# Values estimated by a neural network for materials that may not exist (not first-principles results)

Compound, Symmetry, System, Method, Remark, Result
BaPt6Br5F23, P-1, -, ML-r²SCAN + spin-orbit coupling, -, magnitude of the valence-band spin splitting 0.00 meV
Mn₂O₄Zn, No. 88, -, ML-r2SCAN, -, zero-point vibrational energy (ZPVE) 67.8 meV atom⁻¹
AgPtZn₂, No. 225, -, ML-r2SCAN, -, energy of the lowest plasmon mode 12.5 eV
MgZnW2N4, P-3m1, -, ML-r2SCAN, -, highest phonon frequency ω_max 792 cm-1
interface of Zn₀.₃₁₂₅Mg₀.₆₈₇₅S₀.₀₆₂₅Te₀.₉₃₇₅ with Cd₀.₅Mg₀.₅Te grown on CdTe(110), -, -, ML-HSE06 + spin-orbit coupling, -, predicted band gap Eg of Cd₀.₅Mg₀.₅Te 2.05 eV
Cu₃S₄V, No. 215, "Cr dopant on a Cu site (Cr(Cu)), at the chemical potential limit most favorable to the defect", ML-r²SCAN with HSE06 band edges, further charges may be stable, ΔEf(q = 0) with the Fermi energy at the VBM 1.46 eV
In₂MgO₈Si₂, No. 62, -, ML-r2SCAN, -, effective electron mass in the c direction 0.41 m_e
Sc₅Si₂Zn, No. 140, -, ML-r2SCAN, -, "ħω_p,min 1.66 eV"
Cl₂GaGd₂LiO₈Se₂, No. 2, -, ML-r2SCAN, -, average LO phonon energy 46.7 meV
F₈MgNi₂Sr, No. 65, -, ML-r²SCAN+U, -, energy offset of the next same-spin conduction band 0.03 eV
Hg2TiS3F2, Pnma, -, ML-r2SCAN, -, electron–LO-phonon coupling constant αe 3.63
Bi₇O₁₈V₃, No. 1, -, ML-r2SCAN, -, electron polaron binding energy Ep 234 meV
Cd₂HgS₃, No. 44, -, ML-r2SCAN, -, "predicted smallest direct band-gap energy Eg,dir 0.89 eV"
LuP₂Ru₄, No. 136, -, ML-r2SCAN, -, energy gain of the FM state over the most stable alternative spin configuration 1 meV per magnetic atom
Cs₂Fe₅O₁₆P₃Tl, No. 2, -, ML-r²SCAN+U, -, width of the magnon spectrum 40 meV
Sc3Fe2Ni3AsRu3O23, C2, -, ML-r²SCAN+U, -, slope of Eg versus pressure -5 meV/GPa
Hf₂PZn, No. 11, -, ML-r2SCAN, -, elastic stiffness constant C44 120.4 GPa
Bi₄Co₅Ni₃, No. 38, -, ML-r2SCAN, -, energy gain of the FM state over the most stable alternative spin configuration 2 meV per magnetic atom
AlGaAs₂(112) [P4̄m2] [zincblende (110)] on top of MgB₇(001) [Imma], -, -, ML-r²SCAN+rVV10 with HSE06 band edges, -, band offset CBM(AlGaAs₂) − CBM(MgB₇) 0.00 eV
CoInNd, No. 62, -, ML-r2SCAN, -, K 68 GPa
Li2HgHfF8, I-4, -, ML-r²SCAN + spin-orbit coupling, -, conduction-band spin splitting 0.0 meV
Co₈Ir₄Mg, No. 139, -, ML-r2SCAN, -, current spin polarization 35 %
ZrRuSi contact on InP(100), -, -, ML-r²SCAN with HSE06 band edges, this method failed a lab check, p-type Schottky barrier height 1.02 eV
As₂Cs₄O₇, No. 164, -, ML-r²SCAN+rVV10, -, cohesive energy 4.06 eV per atom